Estimates for ideal, clean interfaces

According to estimated r2SCAN+rVV10, LaZn (110) on top of Ca2GeO4 (010) (remark: this method failed a lab check: work of separation) has a work of separation of 1.3 J/m².